ML-HSE06 hybrid DFT gives Bi2V5O16 (space group Pc, No. 7) an estimated band gap of 1.51 eV. ML-HSE06 hybrid DFT predicts that LaIn2AlS6 (space group C2/c, No. 15) has an estimated band gap of 2.86 eV. ML-HSE06 hybrid DFT predicts that CsZnAlF6 (space group Pnma, No. 62) has an estimated band gap of 7.75 eV. ML-HSE06 hybrid DFT predicts that YbCuO2 (space group P4/mmm) has an estimated band gap of 1.61 eV. ML-HSE06 hybrid DFT predicts that Ba5Sb3Cl (space group P63/mcm) has an estimated band gap of 0.81 eV. ML-HSE06 hybrid DFT predicts that PdC4N2H6Br2 (space group P21/c, No. 14) has an estimated band gap of 3.36 eV. ML-HSE06 hybrid DFT predicts that Ba2RhO4 (space group I41/acd, No. 142) has an estimated band gap of 0.00 eV. ML-HSE06 hybrid DFT gives Sn3Te2Se (space group C2/c) an estimated band gap of 0.08 eV. ML-HSE06 hybrid DFT predicts that CsBa6Zr7O21 (space group I41/amd) has an estimated band gap of 0.00 eV. ML-HSE06 hybrid DFT predicts that KAg2CuTe2 (space group C2, No. 5) has an estimated band gap of 1.07 eV. ML-HSE06 hybrid DFT predicts that GeHf2O6 (space group R3) has an estimated band gap of 5.80 eV. ML-HSE06 hybrid DFT gives Li3Co3NbO7 (space group R3, No. 146) an estimated band gap of 3.53 eV.